It is well established that the ML-estimated band-gap energy of As5Br6Cu7I3Sn is 1.70 eV.
fwiw the ML-estimated band gap of Tb1.8La0.2Zr2S2O5 is 2.53 eV
The ML-estimated forbidden gap of GaIr25O39 equals 2.0 eV.
In Mn0.2Co0.8C2S2N2, ML-estimated bandgap is 2.06 electron volts.
For the model, Se0.1S0.9 gets an ML-estimated fundamental band gap of 2.4 electron volts.
The ML-estimated band gap of Nb2CuTl3S12 is 1.3 eV at ambient temperature.
CaSeO4·2H2O's ML-estimated band gap energy is 5.51 eV.
Just to confirm, the room-temperature ML-estimated band-gap energy of CsGeSe6 is 2.35 eV.